Machine-learning estimates, not calculations

Q: What does surrogate r²SCAN+rVV10 give for R-3m NaScO2(0001) on I-42d CuInS2(101)?
A: The interface separation energy is 0.48 J m-2.

Q: What does surrogate r²SCAN+rVV10 give for Ta2AlC (0001) [P6_3/mmc] grown on LaRu2 (110) [Fd-3m]?
A: The interface separation energy is 4.82 J m-2.

Q: What does surrogate r²SCAN+rVV10 give for PdGe (101) [Pnma] grown on CuSe2 (101) [Pnnm]?
A: The interface separation energy is 1.25 J m-2.

Q: What does surrogate r²SCAN+rVV10 give for PrPt2 (110) [Fd-3m] grown on GdScO3 (100) [Pnma] (remark: this method failed a lab check: work of separation)?
A: The interface separation energy is 1.98 J m-2.

Task: estimate the surrogate r²SCAN+rVV10 result for CoAl (111) [Pm-3m] grown on Pt (100) [Fm-3m].
Answer: interface separation energy 4.99 J m-2

Task: estimate the surrogate r²SCAN+rVV10 result for Tm (10-10) [P6_3/mmc] grown on Ba2Nb5O9 (001) [P4/mmm].
Answer: interface separation energy 2.77 J m-2

Task: estimate the surrogate r²SCAN+rVV10 result for BaAg5 (10-10) [P6/mmm] grown on Nb3Sn (110) [Pm-3n].
Answer: interface separation energy 2.95 J m-2

Q: What does surrogate r²SCAN+rVV10 give for I4/mmm ZrAl3(001) on P42/mnm CoF2(110) (remark: this method failed a lab check: work of separation)?
A: The interface separation energy is 1.37 J m-2.

Task: estimate the surrogate r²SCAN+rVV10 result for Pd13Te3 (100) [Fd-3m] grown on Ta2Si (211) [I4/mcm].
Answer: interface separation energy 3.94 J m-2

Task: estimate the surrogate r²SCAN+rVV10 result for FeRh (111) [Pm-3m] grown on Na (110) [Im-3m].
Answer: interface separation energy 1.73 J m-2

Task: estimate the surrogate r²SCAN+rVV10 result for Mo2N (001) [I4_1/amd] grown on SrNiF6 (11-20) [R-3m] (remark: this method failed a lab check: work of separation).
Answer: interface separation energy 3.47 J m-2

Q: What does surrogate r²SCAN+rVV10 give for Fm-3m LaMg3(111) on Pnnm CaCl2(110) (remark: this method failed a lab check: work of separation)?
A: The interface separation energy is 0.55 J m-2.

Task: estimate the surrogate r²SCAN+rVV10 result for SrZnF4 (001) [I4_1/a] grown on SrSb2O6 (10-12) [P-31m].
Answer: interface separation energy 1.31 J m-2

Task: estimate the surrogate r²SCAN+rVV10 result for ZrRu (110) [Pm-3m] grown on Si (100) [Fd-3m] (remark: this method failed a lab check: work of separation).
Answer: interface separation energy 3.51 J m-2

Q: What does surrogate r²SCAN+rVV10 give for ZnGeP2 (110) [I-42d] grown on MoO3 (100) [Pnma]?
A: The interface separation energy is 0.47 J m-2.

Task: estimate the surrogate r²SCAN+rVV10 result for Cmcm ZrGe2(010) on P4/mmm MnIr(110).
Answer: interface separation energy 4.55 J m-2

Q: What does surrogate r²SCAN+rVV10 give for Ni3B (011) [Pnma] grown on Mg2NF (001) [I4_1/amd] (remark: this method failed a lab check: work of separation)?
A: The interface separation energy is 2.19 J m-2.

Q: What does surrogate r²SCAN+rVV10 give for ScRh3 (110) [Pm-3m] grown on NaScO2 (10-14) [R-3m] (remark: this method failed a lab check: work of separation)?
A: The interface separation energy is 1.02 J m-2.

Q: What does surrogate r²SCAN+rVV10 give for CrB (111) [Cmcm] grown on Cu2HgGeS4 (110) [I-42m] (remark: this method failed a lab check: work of separation)?
A: The interface separation energy is 1.79 J m-2.

Task: estimate the surrogate r²SCAN+rVV10 result for KSmS2 (10-14) [R-3m] grown on Sb2Se3 (101) [Pnma].
Answer: interface separation energy 0.36 J m-2

Task: estimate the surrogate r²SCAN+rVV10 result for Cmcm ZrSi2(001) on R-3m Ba2NF(01-12) (remark: this method failed a lab check: work of separation).
Answer: interface separation energy 0.53 J m-2

Task: estimate the surrogate r²SCAN+rVV10 result for P2/c InTaO4(110) on F-43m CuCl(110).
Answer: interface separation energy 0.72 J m-2

Task: estimate the surrogate r²SCAN+rVV10 result for TmIn3 (100) [Pm-3m] grown on Ag2F (10-10) [P-3m1].
Answer: interface separation energy 2.65 J m-2

Task: estimate the surrogate r²SCAN+rVV10 result for Tl (0001) on a NbSi2 (0001) substrate (remark: this method has passed no lab check, and failed one on pairs that react).
Answer: work of interfacial separation per unit area 1.51 J m-2